Note: every value here is a machine-learned estimate of the named method's result; none was calculated or measured. Some random noise has been added.

Evaluating the relaxed film-substrate work of separation for the Au(001)/Al-terminated Nb2AlC(0001) interface after the addition of Ti impurities at 7.0e14 cm⁻² (remark: this method has passed no lab check, and failed one on pairs that react) with ML-estimated r²SCAN+rVV10 gives 3.5 J m⁻².
What does ML-estimated r2SCAN give for the minimum segregation energy (interface minus semiconductor interior, at the most favourable site) of PdIn on Ge(001) with Pd at an interstitial site at the interface (remark: an idealized interface)? about -1.5 eV.
According to ML-estimated HSE06, the binding energy (positive if they attract) (between neutral defects) for a H atom occupying an O lattice site adjacent to a Si atom occupying an O lattice site in rhombohedral lanthanum aluminum oxide equals 0.4 eV.
ML-estimated r2SCAN predicts the energy of segregation (dopant at the optimal interface site minus dopant in the semiconductor) for Pd at an interstitial site at the Hf0.5Zr0.5O1.45N0.36/Si(001) interface (remark: an idealized interface; a learned potential made the glass) to be -0.3 eV.
In the ML-estimated r2SCAN description of Ni(001) bonded to Mg-terminated KMgF3(001) with 3.8 S atoms per square nanometre in between (remark: not checked against measurements), the work of adhesion (energy per area to part the interface into relaxed surfaces, leaving the impurity where the energy is lower) is 0.0 J m⁻².
At the ML-estimated r2SCAN level, the relaxed work of separation (cost per unit area of detaching the film, with the impurity on the more favourable face) for the interface between RuAl(110) and ScB2(10-11) containing 3.6e14 S atoms per square centimetre (remark: not checked against measurements) is 0.8 J m⁻².
Applied to a layer of Ir(111) on a substrate of ZnTiO3(0001) with 1/2 ML of Ti sandwiched between them (remark: this method failed a lab check: a work of adhesion's change between two substrates), ML-estimated r²SCAN+rVV10 gives the separation energy per unit area (after relaxation, impurity kept on the side that minimizes the energy) as 3.9 J m⁻².
The ML-estimated HSE06 data give the E_bind (isolated defects minus complex) for neutral pair from neutral constituents for interstitial vanadium next to Li on a lattice site in Si as 2.65 eV.
The table lists the ML-estimated r2SCAN interface segregation energy (lowest-energy interface site minus semiconductor bulk site) for substitutional Ga on the Si site at the PtSn4 (relaxed from COD 1522862)/SiGe(110) interface (remark: an idealized interface) as about -0.4 eV.
Based on ML-estimated r²SCAN+rVV10, the relaxed adhesion energy (work per area to split the interface, minimized over which surface keeps the impurity) for an interface holding 5.8e14 Zr atoms per square centimetre between Ni(001) and PtCoO2(01-12) (remark: this method has passed no lab check, and failed one on pairs that react) is estimated at 3.5 J m⁻².
The ML-estimated HSE06 number for the binding energy for neutral defects (isolated defects minus complex) of Cl on Ge's site next to Cu on Ge's site in diamond-cubic Ge (Fd-3m) is about 1.6 eV.
The ML-estimated r2SCAN value of the relaxed adhesion energy (work per area to split the interface, minimized over which surface keeps the impurity) for Au(001)/MoB2(10-14) with 12.8 H atoms per square nanometre between film and substrate (remark: not checked against measurements) is 0.5 J m⁻².
In the ML-estimated r²SCAN+rVV10 description of TiN(001) on MoSi2(001) with 9.8 atoms/nm² of S trapped beneath the film (remark: this method has passed no lab check, and failed one on pairs that react), the work of separation (relaxed separated slabs minus the joined interface, per unit area, with the impurity on its preferred side) is 1.3 J m⁻².
